# Predictions of a model fitted to DFT (not first-principles results)

ML-RPBE run on CsPbVO4 (P21/m), (102) surface finished: H adsorption energy (RPBE) = 0.7 eV
ML-RPBE run on (112̄0) trigonal Ni₄Zn₃ surface (P3̄m1) finished: H adsorption energy (RPBE) = -0.5 eV
ML-DFT (r2SCAN) run on Cu2HgGeTeSe3 (Cm), (010) surface finished: ΔE_H* (r2SCAN) = 0.5 eV
ML-DFT (r2SCAN) run on (001) monoclinic Pt₃Au₂Tl₂ surface (P2/m) finished: ΔE_H* (r2SCAN) = -0.3 eV
an ML model of the study of adsorption in HSE06+D4 (starting from r²SCAN's structures) run on orthorhombic Nd₂S₃ (neodymium sesquisulfide) (Fddd), (100) surface plane finished: energy of adsorption of CO from the D4-corrected HSE06 hybrid functional = -0.5 eV
an ML model of the study of adsorption in HSE06 (starting from r²SCAN's structures) run on monoclinic Ta₂O₅ (tantala) (C2/c), (111) surface plane finished: ΔE_ads(OH) at the HSE06 level = 1.7 eV
ML-DFT (r2SCAN) run on (101̄0) hexagonal Co₆Zn₂B surface (P6̄2m) finished: ΔE_F* (r2SCAN) = -1.0 eV
ML-RPBE run on (111) tetragonal Ti₃Ga₄BiSb₄ surface (I4̄2m) finished: H adsorption energy (RPBE) = -0.1 eV
an ML model of the study of adsorption in HSE06+D4 (starting from r²SCAN's structures) run on (001) tetragonal Ga₅CdP surface (P4/mmm) finished: H adsorption energy (HSE06+D4) = 0.3 eV
ML-DFT (r2SCAN) run on (201) orthorhombic YPdSn₃ surface (Cmmm) finished: ΔE_N* (r2SCAN) = -0.2 eV
an ML model of the study of adsorption in HSE06 (starting from r²SCAN's structures) run on (001) orthorhombic Ba₄Y₂Ag₁₆Se₁₇ surface (Aem2) finished: HSE06-calculated hydrogen adsorption energy ΔE_H = 0.1 eV
ML-RPBE run on (001) tetragonal Zr₂Pd₅Sb₃ surface (I4̄2m) finished: N adsorption energy (RPBE) = 0.5 eV
an ML model of the study of adsorption in HSE06+D4 (starting from r²SCAN's structures) run on (112̄1) hexagonal YNb₃O₆ surface (P6₃22) finished: energy of adsorption of H₂O from the D4-corrected HSE06 hybrid functional = -1.4 eV
an ML model of the study of adsorption in HSE06 (starting from r²SCAN's structures) run on (110) cubic HfPt surface (Pm3̄m) finished: HSE06-calculated sulfur adsorption energy ΔE_S = -2.7 eV
ML-RPBE run on Cr3Pt (Pm-3n), (211) surface finished: ΔE_ads(OH) at the RPBE level = -1.2 eV
ML-RPBE run on CaZrAs2 (I41/amd), (100) surface finished: ΔE_ads(OH) at the RPBE level = -0.1 eV
ML-RPBE run on (101̄1) hexagonal Hf₃Co surface (P6₃22) finished: ΔE_ads(OOH) at the RPBE level = 1.5 eV
an ML model of the study of adsorption in HSE06+D4 (starting from r²SCAN's structures) run on (101̄1) rhombohedral Bi₃Te₈ surface (R3̄) finished: O adsorption energy (HSE06+D4) = 1.7 eV
ML-DFT (r2SCAN) run on TaMnSi (Ima2), (101) surface finished: ΔE_Cl* (r2SCAN) = -2.4 eV
an ML model of the study of adsorption in HSE06+D4 (starting from r²SCAN's structures) run on (101̄7) rhombohedral Li₂Pd₂Al surface (R3̄m) finished: energy of adsorption of HCOO from the D4-corrected HSE06 hybrid functional = -3.0 eV
ML-DFT (r2SCAN) run on (123̄0) hexagonal LaSeTl surface (P6₃/m) finished: ΔE_F* (r2SCAN) = -2.4 eV
ML-RPBE run on (100) tau-boride Hf₂Co₂₁B₆ surface finished: H adsorption energy (RPBE) = -0.6 eV
ML-RPBE run on (101̄0) hexagonal LaPt₂Sn₃ surface (P6/mmm) finished: H adsorption energy (RPBE) = -0.2 eV
ML-DFT (r2SCAN) run on (100) cubic Hf₆Mo₁₆Ag₇ surface (Fm3̄m) finished: ΔE_Cl* (r2SCAN) = -2.6 eV